Machine-learning estimates, not calculations

surrogate r2SCAN+rVV10 predicts that fcc Cu(110) on a rhombohedral Fe2O3(0001) substrate (remark: this method failed a lab check: work of separation) has an interfacial work of separation of 2.15 J/m^2.
surrogate r2SCAN+rVV10 predicts that P42/n Hf3Ge(100) on Pm-3m LiTl(100) has an interfacial work of separation of 2.13 J/m^2.
surrogate r2SCAN+rVV10 predicts that cubic LiZn(100) on an orthorhombic YGe3(010) substrate has an interfacial work of separation of 1.79 J/m^2.
surrogate r2SCAN+rVV10 gives tetragonal MoO2(001) on a hexagonal NbSe2(0001) substrate an interfacial work of separation of 1.08 J/m^2.
surrogate r2SCAN+rVV10 gives cubic Mo3Ga(110) on a cubic ZrIr3(110) substrate an interfacial work of separation of 6.35 J/m^2.
surrogate r2SCAN+rVV10 predicts that PbFCl-type NdSF(001) on an A-type Nd2O3(0001) substrate has an interfacial work of separation of 0.97 J/m^2.
surrogate r2SCAN+rVV10 gives CoSi(001) with a K(110) overlayer (remark: this method has passed no lab check, and failed one on pairs that react) an interfacial work of separation of 1.27 J/m^2.
surrogate r2SCAN+rVV10 gives tetragonal Ta2Si(101) on a hexagonal NbB2(0001) substrate an interfacial work of separation of 4.68 J/m^2.
surrogate r2SCAN+rVV10 gives I-43d Y2C3(100) on Fm-3m NiO(100) (remark: this method failed a lab check: work of separation) an interfacial work of separation of 1.31 J/m^2.
surrogate r2SCAN+rVV10 predicts that orthorhombic ScAlN2(010) [wurtzite (10-10)] on an orthorhombic Sc2Te3(001) substrate has an interfacial work of separation of 1.24 J/m^2.
surrogate r2SCAN+rVV10 gives GaSe(0001) [P6_3/mmc] on a monoclinic MgGeO3(11-1) substrate an interfacial work of separation of 0.37 J/m^2.
surrogate r2SCAN+rVV10 predicts that Pm-3m LaPd3(111) on P6/mmm AlB2(10-12) has an interfacial work of separation of 2.85 J/m^2.
surrogate r2SCAN+rVV10 gives bcc Na(100) on a β-YSF(10-10) substrate (remark: this method failed a lab check: work of separation) an interfacial work of separation of 0.56 J/m^2.
surrogate r2SCAN+rVV10 gives orthorhombic PtF4(010) on a rhombohedral NaBiO3(0001) substrate an interfacial work of separation of 0.72 J/m^2.
surrogate r2SCAN+rVV10 predicts that TiSi2(001) [Fddd] on a hexagonal Na3Sb(0001) substrate (remark: this method failed a lab check: work of separation) has an interfacial work of separation of 0.61 J/m^2.
surrogate r2SCAN+rVV10 gives B-terminated ReB2(0001) with a Mg(0001) overlayer (remark: this method has passed no lab check, and failed one on pairs that react) an interfacial work of separation of 1.97 J/m^2.